Calculated results with some random noise added

When a defect pair of a niobium substitutional on titanium and an aluminum substitutional on titanium in rutile TiO2 (space group P4_2/mnm, no. 136) is calculated with approximate HSE (remark: sensitive to the host's soft mode), the transition level above valence band (0/-1) is 3.27 eV.

We ran approximate HSE on a defect pair of a lanthanum vacancy defect and a strontium substitutional on lanthanum in hexagonal La2O3 (space group P-3m1, no. 164) (remark: the host may rearrange around Sr_La–v_La(-2); the host may rearrange around v_La(-1)) and found that its binding energy (positive if they attract) (Sr_La(-1) + v_La(-1) → Sr_La–v_La(-2)) is -0.32 eV.

When a defect pair of a hydrogen interstitial and a zirconium vacancy defect in ZrSiO4 (space group I4_1/amd, no. 141) is calculated with approximate HSE (remark: the host may rearrange around v_Zr–H_i(+2); a lower state of v_Zr–H_i(+2) may be missing; the host may rearrange around v_Zr–H_i(+1)), the transition level above valence band (+2/+1) is 0.77 eV.

When a defect pair of a zirconium substitutional on hafnium and a titanium substitutional on hafnium in HfO2 (space group Pca2_1, no. 29) is calculated with approximate HSE, the transition level above valence band (+2/+1) is 1.01 eV.

We ran approximate HSE on a defect pair of an oxygen self-interstitial and a hydrogen interstitial in InGaZnO4 (space group P2/m, no. 10) (alloy with ordered site occupancy) and found that its binding energy (positive if they attract) (H_i(+1) + O_i(+1) → H_i–O_i(+2)) is -0.61 eV.

When migration of the arsenic interstitial in corundum Al2O3 (space group R-3c, no. 167) (+5 charge state) is calculated with approximate r²SCAN (remark: r2SCAN's barrier changed by +0.56 eV from the smaller supercell to the larger, so it may not be converged in the cell's size), the migration barrier (in all three dimensions) is 4.48 eV.

We ran approximate HSE on a defect pair of a hydrogen interstitial and a magnesium substitutional on zirconium in monoclinic ZrO2 (space group P2_1/c, no. 14) and found that its binding energy (positive if they attract) (Mg_Zr(-2) + H_i(+1) → Mg_Zr–H_i(-1)) is 0.86 eV.

When Al on In's site next to N on O's site in bixbyite In2O3 (space group Ia-3) is calculated with approximate HSE, the binding energy (positive if they attract) (Al_In(0) + N_O(+1) → Al_In–N_O(+1)) is 0.85 eV.

We ran approximate HSE on C on Ga's site next to Li on Ga's site in wurtzite GaN (space group P63mc) and found that its binding energy (positive if they attract) (Fermi level at mid-gap) is 1.38 eV.

We ran approximate HSE on a platinum-vacancy complex in c-Si and found that its binding energy (positive if they attract) (Fermi level at the valence band's top) is 2.06 eV.

We ran approximate HSE on a defect pair of indium at a substitutional site and indium at a substitutional site in α-Ge and found that its binding energy (positive if they attract) (In_Ge(-1) + In_Ge(-1) + 2 h⁺ → In_Ge–In_Ge(0)) is 0.35 eV.

When a germanium vacancy defect in zinc blende Si0.5Ge0.5 (alloy with ordered site occupancy) is calculated with approximate HSE (remark: v_Ge(-1) can rearrange into a lower defect; v_Ge(-2) can rearrange into a lower defect), the transition level above valence band (-1/-2) is 0.88 eV.